| compound | symmetry | functional | electronic polarisability [Å³ per formula unit] |
|---|---|---|---|
| Sc$_{2}$MgPtO$_{6}$ | Ima2, no. 46 | ML-r2SCAN | 15.1 |
| TlGa25SbAs25 | R3 | ML-HSE06 | 81 |
| Ca$_{5}$Se$_{4}$Te | I4/mmm, no. 139 | ML-HSE06 | 38.5 |
| VCrF4 | P21/c | ML-r²SCAN+U and HSE06 | 6.20 |
| AgAl$_{3}$As$_{2}$S$_{2}$ | P$\bar{4}$m2, no. 115 | ML-HSE06 | 26.7 |
| Cs$_{2}$NiP$_{2}$ | Cmcm, no. 63 | ML-HSE06 | 22.4 |
| Al$_{2}$W$_{2}$AuClO$_{12}$ | P2/c, no. 13 | ML-HSE06 | 27.4 |
| CuH$_{10}$C$_{10}$N$_{12}$O$_{2}$ | P$\bar{1}$, no. 2 | ML-r²SCAN and HSE06 | 29.4 |
| Li$_{4}$Gd$_{3}$Ge$_{3}$O$_{12}$F | P$\bar{4}$3n, no. 218 | ML-HSE06 | 30.0 |
| Sr$_{3}$In$_{2}$O$_{5}$F$_{2}$ | I4/mmm, no. 139 | ML-HSE06 | 18.5 |
| RhSbO | P213 | ML-r2SCAN | 8.3 |
| Cu(NbF$_{6}$)F | Imma, no. 74 | ML-HSE06 | 8.8 |
| K$_{3}$CoF$_{6}$ | C2/m, no. 12 | ML-HSE06 | 10.3 |
| K$_{6}$V$_{4}$Cr$_{3}$P$_{12}$O$_{48}$ | P$\bar{1}$, no. 2 | ML-HSE06 | 64.6 |
| SrMgO$_{2}$ | Pnma, no. 62 | ML-HSE06 | 5.61 |
| AgGaSe$_{2}$ | I$\bar{4}$2d, no. 122 | ML-HSE06 | 15.5 |
| BiS2 | P21/c | ML-HSE06 | 13.3 |
| Ca$_{2}$SiTe$_{4}$ | C2/m, no. 12 | ML-r²SCAN and r²SCAN+rVV10 | 38.3 |
| AlVO$_{4}$ | Cmcm, no. 63 | ML-HSE06 | 7.3 |
| BaGa$_{2}$SiO$_{6}$ | C2/c, no. 15 | ML-HSE06 | 13.4 |
| LiBTeO$_{5}$ | Cc, no. 9 | ML-HSE06 | 8.2 |
| LaF$_{3}$ | Pm$\bar{3}$m, no. 221 | ML-HSE06 | 4.98 |
| La$_{2}$ScInS$_{6}$ | P2$_{1}$/c, no. 14 | ML-r2SCAN | 36.7 |
| BeSi$_{2}$Sb$_{2}$ | P1, no. 1 | ML-r2SCAN | 23.2 |
| MgPb2O3 | Cmc21 | ML-r2SCAN | 14.5 |
| RbVO$_{4}$ | I4$_{1}$/a, no. 88 | ML-HSE06 | 9.2 |
| Hg$_{3}$(BO$_{3}$)$_{2}$ | R$\bar{3}$c, no. 167 | ML-r2SCAN | 17.1 |
| Fe$_{17}$Ag$_{3}$Se$_{3}$O$_{16}$F$_{31}$ | P2$_{1}$/m, no. 11 | ML-r²SCAN+U and HSE06 | 52.8 |
| AgMgGaS$_{3}$ | Cm, no. 8 | ML-r²SCAN and r²SCAN+rVV10 | 18.1 |
| SrPt$_{4}$P$_{6}$ | C2/c, no. 15 | ML-r2SCAN | 33.3 |
| AgHg2AsO4 | Pbam | ML-HSE06 | 17.3 |
| Ba$_{4}$In$_{2}$Te$_{2}$Se$_{5}$ | P4/mbm, no. 127 | ML-HSE06 | 60.9 |